Machine-learning estimates, not calculations

At the ML-estimated r²SCAN+rVV10 level, Pd3Sn (110) on Li3NbO4 (110) (remark: this method failed a lab check: work of separation) shows a W_sep of 1 J/m².

According to ML-estimated r²SCAN+rVV10, Fd-3m YIr2(110) on P6322 Ni3N(11-21) has a W_sep of 3.8 J/m².

At the ML-estimated r²SCAN+rVV10 level, In (110) on BaHI (001) (remark: this method failed a lab check: work of separation) shows a W_sep of 0.3 J/m².

At the ML-estimated r²SCAN+rVV10 level, Fm-3m Ir(100) on R-3m MgAl2Se4(0001) (remark: this method failed a lab check: work of separation) shows a W_sep of 1.1 J/m².

According to ML-estimated r²SCAN+rVV10, Cu (111) on tetragonal YSi2 (103) has a W_sep of 2.4 J/m².

According to ML-estimated r²SCAN+rVV10, Hf (10-11) on WSi2 (001) has a W_sep of 4.4 J/m².

At the ML-estimated r²SCAN+rVV10 level, TiAl3 (112) on Fe2O3 (01-12) (remark: this method failed a lab check: work of separation) shows a W_sep of 2.3 J/m².

At the ML-estimated r²SCAN+rVV10 level, CaF2 (111) on ScAlN2 (010) [wurtzite (10-10)] shows a W_sep of 1.1 J/m².

According to ML-estimated r²SCAN+rVV10, Ra (110) on V8N (100) has a W_sep of 1.7 J/m².

According to ML-estimated r²SCAN+rVV10, NiAl (110) on Bi2Al4O9 (010) (remark: this method failed a lab check: work of separation) has a W_sep of 0.8 J/m².

According to ML-estimated r²SCAN+rVV10, Pd3Te2 (010) on YSe (100) has a W_sep of 2.1 J/m².

According to ML-estimated r²SCAN+rVV10, ThN (100) on SnO (001) (remark: this method failed a lab check: work of separation) has a W_sep of 1 J/m².

At the ML-estimated r²SCAN+rVV10 level, hexagonal MoTe2 (0001) on NaI (110) shows a W_sep of 0.2 J/m².

According to ML-estimated r²SCAN+rVV10, LaPd3 (100) on Mo2N (001) has a W_sep of 3.5 J/m².

According to ML-estimated r²SCAN+rVV10, W2C (010) on AlN (10-10) (remark: this method failed a lab check: work of separation) has a W_sep of 3.5 J/m².

At the ML-estimated r²SCAN+rVV10 level, B6O (10-11) on Ba2TiSi2O8 (100) shows a W_sep of 1.8 J/m².